Within ML-r²SCAN, V2MoMn (Fm-3m, cubic) is found to have a shear modulus G of 89 GPa.
Within ML-r²SCAN+rVV10, Ba6SiGeSe10 (Cmce, orthorhombic) is found to have a shear modulus G of 19.9 GPa.
CrCd4SiNi8O16 (I4/mmm, tetragonal) was studied in ML-r²SCAN+U, where its shear modulus G equals 68 GPa.
Within ML-r²SCAN, LaY(BH4)6 (Fm-3, cubic) is found to have a shear modulus G of 14.6 GPa.